Estimates from a network trained on simulations for materials that may not exist (not simulated directly)

Li4Tl4Hg4Cl3F21 in P42nm was studied in ML-HSE06 hybrid DFT, where its predicted bandgap energy equals 2.9 eV. La4Mo3As10 in I4/mmm was studied in ML-HSE06 hybrid DFT, where its predicted bandgap energy equals 0.0 eV.